Surrogate-model predictions

CuAu(101) coating on PbF2(110) by ML-estimated r2SCAN+rVV10 (remark: this method failed a lab check: a work of adhesion's change between two substrates) => ideal work of separation 0.5 J/m²
P-3m1 Zr5Te6(11-20) on Fm-3m KI(110) by ML-estimated r2SCAN+rVV10 (remark: this method failed a lab check: work of separation) => ideal work of separation 0.4 J/m²
La(001) coating on B-terminated Ta2B(001) by ML-estimated r2SCAN+rVV10 (remark: this method has passed no lab check, and failed one on pairs that react) => ideal work of separation 2.8 J/m²
cubic Ca(100) on top of tetragonal V3B2(201) by ML-estimated r2SCAN+rVV10 => ideal work of separation 2 J/m²
orthorhombic La3TaO7(110) on top of rhombohedral RbErO2(10-14) by ML-estimated r2SCAN+rVV10 => ideal work of separation 1.3 J/m²
Fm-3m Co2FeAl(111) on F-43m BeTe(111)B by ML-estimated r2SCAN+rVV10 (remark: this method failed a lab check: work of separation) => ideal work of separation 2 J/m²
I-42d ZnSnAs2(110) on R-3m Ca2PI(10-14) by ML-estimated r2SCAN+rVV10 => ideal work of separation 0.7 J/m²
cubic Mo3Si(111) on top of hexagonal Os(0001) by ML-estimated r2SCAN+rVV10 => ideal work of separation 5.3 J/m²
Cmcm YGe(001) on Pmmn Cu3Al(021) by ML-estimated r2SCAN+rVV10 => ideal work of separation 2.1 J/m²
rhombohedral BaTiF6(10-10) on top of cubic RbBr(110) by ML-estimated r2SCAN+rVV10 => ideal work of separation 0.4 J/m²
cubic MgSe2(110) on top of rhombohedral RbNdS2(10-14) by ML-estimated r2SCAN+rVV10 => ideal work of separation 0.6 J/m²
R-3 ZnGeO3(0001) on F-43m ZnTe(111)A by ML-estimated r2SCAN+rVV10 => ideal work of separation 0.7 J/m²
P4/nmm LaCuOSe(102) on Pnma SrHfO3(001) by ML-estimated r2SCAN+rVV10 => ideal work of separation 1.1 J/m²
Sr(001) coating on rock salt-type TaN(110) by ML-estimated r2SCAN+rVV10 (remark: this method has passed no lab check, and failed one on pairs that react) => ideal work of separation 2.5 J/m²
cubic HfMo2(100) on top of hexagonal Ti5Si3(0001) by ML-estimated r2SCAN+rVV10 => ideal work of separation 4.5 J/m²
trigonal NiTe2(0001) on top of cubic Al(110) by ML-estimated r2SCAN+rVV10 => ideal work of separation 1 J/m²